Surrogate-model predictions

compound & case & theory & result \\
\hline
germanium & Cl_i-Ni_i complex & ML-predicted HSE06 & E_B (neutral) 0.28 eV \\
monoclinic ZrO2 & S on O's site next to a vacancy of O & ML-predicted HSE06 & binding energy (attraction positive) for S_O(+2) + v_O(+2) → S_O–v_O(+4) 0.34 eV \\